# Output of a DFT surrogate for materials that may not exist

## In0.0625Al0.625Ga0.3125As0.8125P0.1875/In0.6875Ga0.3125As0.5P0.5 on ZnSe(110)
ML-HSE06 + SOC results
remark: this method failed a lab check
valence band offset Ev(In0.0625Al0.625Ga0.3125As0.8125P0.1875) − Ev(In0.6875Ga0.3125As0.5P0.5): -0.40 eV